Estimates from a network trained on simulations for known or invented materials (not simulated directly)

With ML-r2SCAN meta-GGA, we obtain for monoclinic Sr2MgO6S (P21, no. 4) an ε_s of 9.8.
Calculations on melt-quenched amorphous Mo83B13Ti4 with ML-r2SCAN meta-GGA (remark: a learned potential made the glass; the modulus is about 15% above a fully relaxed glass's) yield an elastic modulus of 185 GPa.